- Ca₄Co₁₂Ge₆Pd (Im-3m): ML-r²SCAN elastic constant (C11) 166 GPa
- Lu₂O₂Te (P-3m1): ML-r²SCAN elastic constant (C11) 190 GPa
- BaAu₂RhO₆ (P2₁/c): ML-r²SCAN elastic constant (C11) 140 GPa
- LaY₃S₆ (P2₁/m): ML-r²SCAN elastic constant (C11) 122 GPa